ML-r2SCAN+U gives rhombohedral Fe₂InPaO₆ (space group R3) (T = 300 K) a CV per unit volume of 2.71 MJ/(m³ K).

ML-r2SCAN+U predicts that triclinic MgRuNi(SbO₄)₂F₂ (space group P1̄) (T = 300 K) has a CV per unit volume of 2.67 MJ/(m³ K).

ML-r2SCAN+U predicts that triclinic Ca₈AlV₃O₁₆ (space group P1̄) (T = 300 K) has a CV per unit volume of 2.74 MJ/(m³ K).

ML-r2SCAN+U predicts that triclinic Co₃PaO₆ (space group P1̄) (T = 300 K) has a CV per unit volume of 2.77 MJ/(m³ K).

ML-r²SCAN gives RbNa2BN2 (space group I4/mmm) (at 300 K) a CV per unit volume of 2.03 MJ/(m³ K).

ML-r²SCAN predicts that SrCrO4 (space group R-3m) (at 300 K) has a CV per unit volume of 2.07 MJ/(m³ K).

ML-r2SCAN+U predicts that rhombohedral ZnFeO₂ (space group R3̄m) (T = 300 K) has a CV per unit volume of 3.30 MJ/(m³ K).

ML-r2SCAN+U predicts that V3O2F5 (space group Immm) (at 300 K) has a CV per unit volume of 2.40 MJ/(m³ K).

ML-r2SCAN+U gives monoclinic SnNi₂O₄ (space group P2/c) (T = 300 K) a CV per unit volume of 3.00 MJ/(m³ K).

ML-r²SCAN predicts that trigonal Y₂O₂S (space group P3̄m1) (T = 300 K) has a CV per unit volume of 2.10 MJ/(m³ K).

ML-r²SCAN gives orthorhombic Mg₄Zn₃MoO₁₀ (space group Cmcm) (T = 300 K) a CV per unit volume of 3.02 MJ/(m³ K).

ML-r²SCAN gives rhombohedral K₂Na₂CdSbAs (space group R3m) (T = 300 K) a CV per unit volume of 1.24 MJ/(m³ K).

ML-r²SCAN gives monoclinic LaPO₃ (space group P2₁/m) (T = 300 K) a CV per unit volume of 2.28 MJ/(m³ K).

ML-r²SCAN gives cubic HgIn₂S₄ (space group Fd3̄m) (T = 300 K) a CV per unit volume of 1.64 MJ/(m³ K).

ML-r2SCAN+U predicts that La7Al7O30 (space group R-3) (at 300 K) has a CV per unit volume of 2.62 MJ/(m³ K).

ML-r2SCAN+rVV10 predicts that monoclinic Ba₂Ca₅Mg₅S₁₂ (space group C2/m) (T = 300 K) has a CV per unit volume of 1.64 MJ/(m³ K).

ML-r²SCAN gives B2Ag2S3 (space group C2/m) (at 300 K) a CV per unit volume of 1.78 MJ/(m³ K).

ML-r²SCAN predicts that cubic RhSbO (space group P2₁3) (T = 300 K) has a CV per unit volume of 2.33 MJ/(m³ K).

ML-r2SCAN+rVV10 predicts that tetragonal Bi₇BO₈F₈ (space group P4/nmm) (T = 300 K) has a CV per unit volume of 2.47 MJ/(m³ K).

ML-r2SCAN+rVV10 predicts that rhombohedral BeIn₄As₄Se (space group R3m) (T = 300 K) has a CV per unit volume of 1.49 MJ/(m³ K).

ML-r2SCAN+U predicts that rhombohedral InMoO₃ (space group R3̄) (T = 300 K) has a CV per unit volume of 2.57 MJ/(m³ K).

ML-r²SCAN predicts that monoclinic NaClF₆ (space group C2/m) (T = 300 K) has a CV per unit volume of 2.43 MJ/(m³ K).

ML-r²SCAN gives monoclinic YBi₂PuO₈ (space group C2/m) (T = 300 K) a CV per unit volume of 2.27 MJ/(m³ K).

ML-r2SCAN+rVV10 gives Sr4HgS5 (space group I4/mmm) (at 300 K) a CV per unit volume of 1.48 MJ/(m³ K).

ML-r2SCAN+rVV10 predicts that monoclinic Y₂MgZrHg₄Se₁₀ (space group Cc) (T = 300 K) has a CV per unit volume of 1.49 MJ/(m³ K).

ML-r²SCAN gives orthorhombic ordered CdTe₀.₇₅Se₀.₂₅ (space group Pmm2) (T = 300 K) a CV per unit volume of 1.21 MJ/(m³ K).

ML-r²SCAN predicts that trigonal ordered Cu₅SI₁.₅Br₂.₅ (space group P3m1) (T = 300 K) has a CV per unit volume of 1.67 MJ/(m³ K).

ML-r2SCAN+rVV10 gives orthorhombic La₂Te₃ (space group Fddd) (T = 300 K) a CV per unit volume of 0.99 MJ/(m³ K).

ML-r2SCAN+rVV10 gives monoclinic LiSrB₃S₆ (space group Cc) (T = 300 K) a CV per unit volume of 1.52 MJ/(m³ K).

ML-r2SCAN+rVV10 predicts that AlOF (space group Pca21) (at 300 K) has a CV per unit volume of 2.70 MJ/(m³ K).

ML-r²SCAN predicts that triclinic Ti₃In₉W₄N₂₁ (space group P1̄) (T = 300 K) has a CV per unit volume of 2.22 MJ/(m³ K).

ML-r2SCAN+U predicts that Ga2InNbO8 (space group Cmmm) (at 300 K) has a CV per unit volume of 2.89 MJ/(m³ K).